Surrogate-model predictions

cubic ZnAl2O4 (111) grown on hexagonal perovskite Ba5Ta4O15 (0001) | ML-estimated r²SCAN+rVV10 | work of interfacial separation: 2.29 J/m2
cubic LaPd3 (110) grown on orthorhombic BaZnOS (010) | ML-estimated r²SCAN+rVV10 (remark: this method failed a lab check: work of separation) | work of interfacial separation: 1.22 J/m2